Estimates for ideal, clean interfaces

Formula; Functional; Remark; Work of separation W_sep [J/m2]
TiAl(101)/LiYF4(101) (scheelite type) interface; surrogate r²SCAN+rVV10; this method failed a lab check: a work of adhesion's change between two substrates; 0.7
Fd-3m YPt2(111) on P-3m1 MgI2(0001); surrogate r²SCAN+rVV10; this method failed a lab check: work of separation; 0.6
Ir(001)/CoSi(001) (FeSi type) interface; surrogate r²SCAN+rVV10; this method has passed no lab check, and failed one on pairs that react; 4.7
Pt6Si5(001) (P2_1/m)/LiI(111) (Fm-3m) interface; surrogate r²SCAN+rVV10; this method failed a lab check: work of separation; 0.6
V2AlC(0001) (P6_3/mmc)/Ir3Si(001) (I4/mcm) interface; surrogate r²SCAN+rVV10; -; 6.5
AlB2(0001) (P6/mmm)/Tb(10-10) (P6_3/mmc) interface; surrogate r²SCAN+rVV10; -; 3.9
NbIr3(111) (Pm-3m)/Ta2C(0001) (P-3m1) interface; surrogate r²SCAN+rVV10; -; 6.1
Fd-3m LaRu2(111) on F-43m CdTe(100); surrogate r²SCAN+rVV10; this method failed a lab check: work of separation; 1.9